Machine-learned estimates follow: all values approximate what the named method would give, and none is a calculation or measurement. Some random noise has been added.

Entry for Cu on Si's site next to interstitial Zn in diamond cubic Si (Fd-3m): surrogate HSE06 pairing energy for neutral defects (positive means attraction) = 2.10 eV.
The entry for zinc on the Si sublattice at the interface between TaNi2 (relaxed from COD 1522278) and Si(111) (remark: an idealized interface) records the surrogate r²SCAN segregation energy per dopant atom as -2.2 eV.
The surrogate r²SCAN data give the segregation energy (dopant energy at the best interface site minus that inside the semiconductor) for the Zn_i defect at the buried interface of amorphous Nb2O5-covered Si(001) (remark: an idealized interface; a learned potential made the glass) as -1.1 eV.
[surrogate r²SCAN] The segregation energy for one carbon atom in place of a host Si atom at the boundary between SiGe(001) and a film of Tm (remark: an idealized interface) is about -0.93 eV.
The predicted work of separation for the Ti(0001)/ZnF2(100) (rutile type) interface after the addition of 6.8 atoms of carbon per square nanometre (remark: not checked against measurements), using surrogate r²SCAN, is 2.4 J/m².
When a bismuth-on-silicon substitution adjacent to a beryllium-on-silicon substitution in zinc-blende silicon carbide is treated with surrogate HSE06, the binding energy of the complex (neutral defects, positive = bound) is about 2.89 eV.
The table lists the surrogate HSE06 pair binding energy for neutral defects (> 0 is attractive) for Sb on S's site next to interstitial Ag in 2H-WS2 (P63/mmc) as about 1.2 eV.
As for sulfur at the silicon position neighboring tantalum at the silicon position in zinc-blende Si$_{0.5}$Ge$_{0.5}$ (compositionally ordered alloy), the E$_{bind}$ for neutral defects (positive means attraction) with surrogate HSE06 comes out at about 1.13 eV.
This section concerns the interface between Al(111) and LiF(001) (rock salt type) containing boron at 0.67 monolayer coverage (remark: not checked against measurements), whose work of separation (relaxed, with the impurity staying on whichever surface gives the lower energy) in surrogate r²SCAN is about 0.4 J/m².
The work of separation after relaxation for the TiN(001)/TaN(10-10) (tungsten carbide structure) interface after the addition of 1/2 ML of chlorine (remark: this method has passed no lab check, and failed one on pairs that react), according to surrogate r2SCAN+rVV10, is 2.28 J/m².
The predicted pair binding energy for neutral pair from neutral constituents (energy released on pairing) for Br on As's site next to interstitial H in B3 AlAs, using surrogate HSE06, is 1.3 eV.
[surrogate HSE06] The total complex binding energy (summed formation energies of the neutral constituents minus that of the neutral cluster) for the AsMgV cluster in diamond-cubic Ge is about 3.39 eV.
The film-substrate work of separation (including relaxation, with the impurity remaining on the surface where it is more stable) obtained with surrogate r2SCAN+rVV10 for W(110) bonded to TaN-terminated Ta2N(10-11) (ε-Fe2N type) with a sheet density of 1.1e15 chlorine atoms per cm² in between (remark: this method has passed no lab check, and failed one on pairs that react) is about 1.4 J/m².
For a substitutional gallium atom sitting between the Ru film and the Si(111) surface (remark: an idealized interface), the segregation energy (negative when the best interface site is more stable than a site inside the semiconductor) expected from surrogate r²SCAN is about -0.6 eV.
With exchange and correlation described by surrogate HSE06, the binding energy (positive if they attract) (between neutral defects) for the (Zn_Ge–Zn_Ge) defect complex in zinc-blende GeSi (#216, ordered mixed crystal) is about 0.7 eV.
